Every entry in this file is a machine-learned estimate of what the listed functional would return, not a calculated or measured result. Some random noise has been added.

Property: neutral-pair binding energy (positive when the pair is more stable than its separate neutral parts); system: the H-on-O substitution with one As atom in place of a host O atom as its nearest neighbour in GeO2 (P3121); surrogate HSE06 value: 0.6 eV.
The surrogate HSE06 data give the pair dissociation energy (energy needed to split the neutral pair into isolated neutral defects) for the nearest-neighbour pair of the Li_Ga substitutional defect and an interstitial N atom in Ga2O3 (C2/m) as 3.4 eV.
When the centre in anatase TiO2 resulting from the capture of the Mo_i defect by the V_O defect is treated with surrogate HSE06, the pair binding energy (energy of the isolated neutral defects minus that of the neutral pair) is 0.27 eV.
Q: What is the surrogate HSE06 binding energy (cost of moving the two defects far apart, all species neutral) for monolayer MoSe2 with substitutional Bi on the Se site sitting right next to the Au-on-Mo substitution? A: 1.06 eV.
In this work, the pair binding energy (neutral charge states, negative if unbound) for the 1NN complex of C occupying one Se site with interstitial B in ZnSe at the surrogate HSE06 level is 5.06 eV.
For the Ca_Ga substitutional defect adjacent to the Na interstitial in GaAs (F-43m), the surrogate HSE06 pair dissociation energy (energy needed to split the neutral pair into isolated neutral defects) is 2.02 eV.
When substitutional Zr on the W site and an adsorbed Ag atom in adjacent positions in the monolayer WSe2 lattice is treated with surrogate HSE06, the binding energy (neutral pair relative to its separate neutral parts, positive if bound) is 2.4 eV.
